## Fe4 Mg1 Nb4 Sb3 (P$\bar{4}$3m)
ML-DFT (r2SCAN) results
modulus of rigidity: 82 GPa

## non-crystalline La–Si–Ti–O (18.2 at.% La, 16.7 at.% Si, 1.5 at.% Ti and 63.6 at.% O)
ML-hybrid DFT (HSE06) results
remark: a learned potential made the glass
predicted energy gap including band tails: 5.39 eV

## SrBiVO5 (Pbca), (001) surface, from the bulk band edges
ML-r2SCAN+U results
VBM depth below vacuum: 6.65 eV

## K7 Mn2 O9 Rb7 (P$\bar{3}$), K vacancy migration, ion charge: 1, path: the easiest
ML-HSE06 on a learned potential's paths results
diffusion barrier: 0.55 eV

## Cs$_2$TeCl$_6$(100)/InBO$_3$(10$\bar{1}$4) stack
ML-r2SCAN+rVV10 with HSE06 band edges results
E$_v$(Cs$_2$TeCl$_6$) - E$_v$(InBO$_3$): 1.21 eV

## Bi4CrSi4O14(AsO4) (P1)
ML-r2SCANh results
predicted band gap E$_g$: 3.47 eV

## OsPt/a-SiO$_2$ gate stack
ML-DFT (r2SCAN) results
remark: a learned potential made the glass
unrelaxed interfacial separation energy per unit area: 0.45 J m-2

## Ba1 F6 V1 (R$\bar{3}$)
ML-r2SCAN+U results
formation energy from the elements: -3.59 eV per atom

## Mo3 S6 Se2 Th1 W3 (R$\bar{3}$), (11$\bar{2}$0) surface plane, from the bulk band edges
ML-DFT (r2SCAN) results
VBM depth below vacuum: 5.12 eV

## PaCr2 (P63/mmc)
ML-DFT (r2SCAN) results
formation energy from the elements: 0.20 eV per atom

## interface of GaSb$_{0.5}$P$_{0.5}$ with Al$_{0.375}$Ga$_{0.625}$As$_{0.8125}$Sb$_{0.1875}$, strained to Al$_{0.875}$Ga$_{0.125}$As (001)
ML-HSE06 with spin–orbit coupling results
remark: this method failed a lab check
E$_c$(Al$_{0.375}$Ga$_{0.625}$As$_{0.8125}$Sb$_{0.1875}$) - E$_c$(GaP$_{0.5}$Sb$_{0.5}$): -0.05 eV

## La12Ti3SnBr24 (Fdd2)
ML-hybrid DFT (HSE06) results
predicted band gap E$_g$: 0.84 eV